Surrogate-model predictions for real and hypothetical materials (not calculations):

[ML-r2SCAN meta-GGA] Sr3Ca2Mg (Cmmm): cohesion energy = 1.86 eV per atom
[ML-r²SCAN+rVV10] C22F24N2O6 (#2): cohesion energy = 5.15 eV per atom
[ML-r2SCAN meta-GGA] SnYbCuAs3 (Cmcm): cohesion energy = 3.45 eV per atom
[ML-r2SCAN meta-GGA] ZnBa10Co (#139): cohesion energy = 2.15 eV per atom
[ML-r²SCAN+rVV10] InBe2Hg2CuTe6 (#5): cohesion energy = 2.88 eV per atom
[ML-r2SCAN meta-GGA] Ta2CaLi2O7 (#63): cohesion energy = 6.47 eV per atom
[ML-r2SCAN meta-GGA] NdMg2SbO6 (R-3): cohesion energy = 5.42 eV per atom
[ML-r2SCAN meta-GGA] PdMgCa3O6 (#167): cohesion energy = 5.14 eV per atom
[ML-r2SCAN meta-GGA] WSn6Ga (#186): cohesion energy = 3.55 eV per atom
[ML-r²SCAN+rVV10] GaSe6I2 (P-1): cohesion energy = 2.66 eV per atom
[ML-r²SCAN+rVV10] Ag2SiS3 (#2): cohesion energy = 3.82 eV per atom
[ML-r²SCAN+rVV10] Ra2Mg(BO3)2 (R-3m): cohesion energy = 6.17 eV per atom
[ML-r2SCAN meta-GGA] Os15CoSi16 (#225): cohesion energy = 6.66 eV per atom
[ML-r2SCAN meta-GGA] Tl4CsFrF14 (#2): cohesion energy = 3.32 eV per atom
[ML-r2SCAN meta-GGA] Ca3PdZn8 (R3m): cohesion energy = 2.12 eV per atom
[ML-r²SCAN+rVV10] HgC10N2H8I2 (Cmmm): cohesion energy = 4.77 eV per atom
[ML-r2SCAN meta-GGA] Ga4Ir2Sr3 (#12): cohesion energy = 3.99 eV per atom
[ML-r2SCAN meta-GGA] Rh5Mo4Mn5Ti6 (#12): cohesion energy = 5.09 eV per atom
[ML-r2SCAN meta-GGA] ordered Cr2Ga0.5Al0.5 (#143): cohesion energy = 3.46 eV per atom
[ML-r2SCAN meta-GGA] W3Ni2In2N2 (#227): cohesion energy = 5.41 eV per atom
[ML-r2SCAN meta-GGA] PdLa4O3 (#194): cohesion energy = 6.01 eV per atom
[ML-r2SCAN meta-GGA] ordered Zr0.5Ti0.5Pd (#11): cohesion energy = 5.24 eV per atom
[ML-r2SCAN meta-GGA] Sc6AsTe3O2 (#12): cohesion energy = 5.26 eV per atom
[ML-r²SCAN+rVV10] Sn7Sc8B (#190): cohesion energy = 4.75 eV per atom
[ML-r2SCAN meta-GGA] CdNi2Sc8 (#12): cohesion energy = 4.05 eV per atom
[ML-r2SCAN meta-GGA] Zn16Ni13H6Au2 (Immm): cohesion energy = 2.95 eV per atom
[ML-r2SCAN meta-GGA] GaNi4Mg2 (#1): cohesion energy = 3.77 eV per atom
[ML-r2SCAN meta-GGA] BaPdMgN (#129): cohesion energy = 3.69 eV per atom
[ML-r²SCAN+rVV10] Sc3N2 (#64): cohesion energy = 6.25 eV per atom
[ML-r²SCAN+rVV10] C7H14Br2O3 (#31): cohesion energy = 4.13 eV per atom
[ML-r2SCAN meta-GGA] ordered MnIn0.2Al0.8 (#123): cohesion energy = 3.50 eV per atom
[ML-r²SCAN+rVV10] GaSbH2Cl8 (#2): cohesion energy = 2.71 eV per atom